amorphous Si92Zr8 oxynitride with 46% N
functional: ML-r2SCAN+rVV10
remark: a learned potential made the glass
E: 150 GPa

Lu2ZrO5 (space group Pnma)
functional: ML-r2SCAN
high-frequency dielectric constant: 4.58

TiAl3 (space group I4/mmm), neutral Al vacancy, Al-rich
functional: ML-r2SCAN
E_form: 2.28 eV

RbTiSe3 (space group No. 2)
functional: ML-HSE06
high-frequency dielectric constant: 6.48

a-Se0.44Ge0.29Ga0.22Sb0.05
functional: ML-r2SCAN with HSE06's shift
remark: a learned potential made the glass; this method failed a lab check
estimated Tauc optical gap: 0.89 eV

TaGa2SbO4 (space group No. 115)
functional: ML-HSE06
estimated band gap: 0.00 eV

Sc3MgRu4 (space group Im-3m), (210) surface
functional: ML-r2SCAN
γ_surf: 1.96 J m⁻²

a-Sn0.94Mg0.06Ox
functional: ML-r2SCAN
remark: a learned potential made the glass
static relative permittivity ε_r: 14.5

amorphous aluminum silicon scandium yttrium oxynitride (Al0.62Si0.24Sc0.08Y0.06O0.986N0.423)
functional: ML-r2SCAN
remark: a learned potential made the glass
energy of formation (E_form): -2.54 eV atom⁻¹

Cs2K7Mg3Te2Cl11 (space group No. 160)
functional: ML-PBEsol+U
high-frequency dielectric constant: 2.90

Ca2AgTaO6 (space group No. 11)
functional: ML-r2SCAN+rVV10, averaged at 300 K
mean hole effective mass m_h*: 1.99 m0

FeMn (space group No. 221), (100) slab
functional: ML-r2SCAN
workfunction: 3.72 eV

ScRh on CdZnTe2(001)
functional: ML-r2SCAN with HSE06 band edges
remark: this method failed a lab check
Schottky barrier to the conduction band: 0.58 eV

Bi(0001) on a PdCoO2(01−12) substrate
functional: ML-r2SCAN+rVV10
remark: this method failed a lab check
W_sep: 0.84 J m⁻²

manganese diphosphide (MnP2) (space group No. 58)
functional: ML-r2SCAN
estimated band gap: 0.00 eV

largely disordered Al3Lu/a-HfO2 interface, with 2 O/nm² at the interface
functional: ML-r2SCAN
remark: a learned potential made the glass; this method failed a lab check
effective work function (EWF): 3.53 eV

VIr on AlN(10-10)
functional: ML-r2SCAN with HSE06 band edges
remark: this method failed a lab check
Schottky barrier to the conduction band: 2.80 eV

Zn2LaAl3Sn2O12 (space group No. 142)
functional: ML-r2SCAN+rVV10
shear modulus μ: 82 GPa

In2CrWO8 (space group No. 65)
functional: ML-r2SCAN+U
heat of formation: -2.02 eV atom⁻¹

Ce4PuOsSe4S2O4 (space group P-1)
functional: ML-r2SCAN+U
heat of formation: -2.53 eV atom⁻¹

Ti3CrIr2 (space group Cmmm), (010) surface
functional: ML-r2SCAN
workfunction: 4.48 eV

crystalline W3YC4/a-SiO2 interface
functional: ML-r2SCAN
remark: a learned potential made the glass
unrelaxed work of separation: 1.36 J m⁻²

LaIr3Ga2 (space group No. 191)
functional: ML-r2SCAN
ω_p: 5.35 eV

Mg5Ti6Cu6O20 (space group No. 25)
functional: ML-HSE06
high-frequency dielectric constant: 4.68